Surrogate-model predictions

- film of CuAl2(110) (I4/mcm) on TiRe(100) (Pm-3m): ML-estimated r2SCAN+rVV10 work of separation 5.05 J/m²